Neural-network predictions (not calculations).

triclinic CuHgMo$_2$S$_4$O$_4$ (P1, No. 1) was studied in ML-r²SCAN+U+rVV10, where its shear modulus G equals 19.7 GPa.

monoclinic Sc$_4$PS$_3$ (P2, No. 3) was studied in ML-r²SCAN+rVV10, where its incompressibility equals 104 GPa.

Within ML-r2SCAN meta-GGA, Fe and Nb on each other's sites in orthorhombic NbFeP (Pnma, No. 62) (charge: 0) is found to have an E$_f$ (close antisite pair) of 3.09 eV.

Within ML-r2SCAN meta-GGA, Pd in Ta at 400 K is found to have an intergranular segregation free energy of -0.57 eV.

monoclinic Na$_2$Tl$_2$PtO$_6$ (C2/m, No. 12) was studied in ML-r2SCAN meta-GGA, where its enthalpy of formation equals -1.09 eV atom⁻¹.

Within ML-r2SCAN meta-GGA, Al5P3S3 (Pmm2) is found to have a r2SCAN electronic dielectric constant of 5.76.

Within ML-r2SCAN meta-GGA, triclinic Sb$_3$O$_5$ (P$\bar{1}$, No. 2) is found to have a m$_h$* of 2.18 m_e.

the hexagonal Nb$_5$Se$_8$(10$\bar{1}$2) surface (P6$_3$/mmc, No. 194) was studied in ML-r2SCAN meta-GGA, where its electron work function equals 4.72 eV.

Within ML-HSE06 hybrid DFT, trigonal Li$_2$CuNbS$_4$ (P312, No. 149) is found to have an estimated E$_g$ of 1.69 eV.

An interstitial Li atom (Li$_\text{i}$) in tetragonal ScAlSb$_2$ (I$\bar{4}$2d, No. 122) was studied in an ML model of the study of a defect (r²SCAN, against HSE06's band edges) (remark: further charges may be stable), where its defect formation energy for a midgap Fermi level, minimized over the allowed atomic chemical potentials equals 0.35 eV.

non-crystalline Si$_{27.8}$Al$_{5.7}$Sc$_{4.6}$O$_{43.3}$N$_{18.6}$ was studied in ML-r2SCAN meta-GGA (remark: a learned potential made the glass), where its estimated band gap including tail states equals 3.22 eV.

Within ML-r²SCAN with HSE06 band edges, a Sc$_3$RuC$_4$/AlGaSb$_2$(001) stack (remark: this method failed a lab check) is found to have an n-SBH of 0.30 eV.

R3c Ag$_3$AsSe$_3$(11$\bar{2}$0) with a P4/mmm iron platinum (100) overlayer was studied in ML-r²SCAN+rVV10 (remark: this method failed a lab check), where its W$_{sep}$ equals 2.23 J/m².

amorphous Si60Lu40 oxide was studied in ML-r²SCAN+rVV10 (remark: a learned potential made the glass), where its mass per unit volume equals 5.00 g cm⁻³.

rhombohedral Mg$_4$SnO$_2$S$_3$ (R$\bar{3}$m, No. 166) was studied in ML-r2SCAN meta-GGA, where its enthalpy of formation equals -1.87 eV atom⁻¹.

Within ML-r²SCAN+rVV10, amorphous Ta41Zn33Ge17Si9 oxide (remark: a learned potential made the glass) is found to have a mass per unit volume of 6.21 g cm⁻³.

Within ML-r2SCAN meta-GGA, a dilute Al solute in hexagonal Zr (P6/mmm, No. 191) is found to have an E$_{sol}$ relative to the pure solute element of -0.75 eV.

tetragonal Bi$_2$PN (P4/mmm, No. 123) was studied in ML-r²SCAN+rVV10, where its estimated E$_g$ equals 0.00 eV.

Within ML-r²SCAN with HSE06 band edges, a dimolybdenum boride/zinc oxide (10$\bar{1}$0) stack (remark: this method failed a lab check) is found to have an n-SBH of -0.04 eV.

orthorhombic CS$_2$ (Pnma, No. 62) was studied in ML-r2SCAN meta-GGA, where its incompressibility equals 8.3 GPa.

Within ML-r2SCAN meta-GGA, trigonal Ca$_2$O(OH)$_2$ (P$\bar{3}$m1, No. 164) is found to have a high-frequency relative permittivity of 2.84.

Fm$\bar{3}$m sodium chloride (100) with a P4/mbm Hf$_3$Si$_2$(100) overlayer was studied in ML-r²SCAN+rVV10 (remark: this method failed a lab check), where its W$_{sep}$ equals 0.69 J/m².

Within ML-r2SCAN meta-GGA, tetragonal Ba$_5$Ag$_2$Bi (I4/mcm, No. 140) is found to have an estimated E$_g$ of 0.00 eV.

Within ML-r²SCAN with HSE06 band edges, a copper/AlGaN$_2$(0001) stack (remark: this method failed a lab check) is found to have an n-SBH of 1.97 eV.

Within ML-r2SCAN meta-GGA, crystalline Hf3Nb on amorphous Al2O3 (remark: a learned potential made the glass; this method failed a lab check) is found to have an effective metal work function of 3.65 eV.

Within ML-r²SCAN with HSE06's shift, amorphous As48La40Sr12 oxide (remark: a learned potential made the glass; this method failed a lab check) is found to have an estimated Tauc gap of 5.13 eV.

Within ML-r²SCAN+U, tetragonal NbTe$_3$O$_9$ (P4$_2$/n, No. 86) (temp. 300 K) is found to have a lattice contribution to thermal conductivity in the isotopically pure limit of 1.74 W/m-K.

I4/m digallium pentatelluride (101) with a Fd$\bar{3}$m iron(II,III) oxide (111) overlayer was studied in ML-r²SCAN+rVV10 (remark: this method failed a lab check), where its W$_{sep}$ equals 1.20 J/m².

VRh2Zn (Pmmm) was studied in ML-r2SCAN meta-GGA, where its plasma energy equals 3.82 eV.

orthorhombic Ta$_2$Cr (Cmcm, No. 63) was studied in ML-r2SCAN meta-GGA, where its average linear thermal expansion coefficient at 300 K equals 6.4 ×10⁻⁶ K⁻¹.

Within ML-r2SCAN meta-GGA, amorphous SiO$_2$/HfO$_2$ with a mixed-oxide dipole layer (50% Pm, 50% Mg) (remark: a learned potential made the glass; this method failed a lab check; the HfO2 is largely crystalline) is found to have a V$_t$ shift of -0.471 V.

triclinic Mg$_4$Fe$_3$Se$_8$O$_{30}$ (P$\bar{1}$, No. 2) was studied in ML-r²SCAN+U (remark: without LO-TO splitting), where its highest optical phonon frequency at Γ equals 970 cm^-1.